{"formula": "N30H44P2PtS2", "sg": "P-1", "xc": "ML-r²SCAN + spin-orbit coupling", "α (VB spin splitting) [eV Å]": 0.0000}
{"formula": "PaSnO4F", "sg": "C2/m", "xc": "ML-r²SCAN + spin-orbit coupling", "α (VB spin splitting) [eV Å]": 0.0000}
{"formula": "Sr6Te2Se3O", "sg": "C2/m, no. 12", "xc": "ML-r²SCAN + spin-orbit coupling", "α (VB spin splitting) [eV Å]": 0.0000}
{"formula": "Al2GeTe", "sg": "P-31m, no. 162", "xc": "ML-r²SCAN + spin-orbit coupling", "α (VB spin splitting) [eV Å]": 0.0000}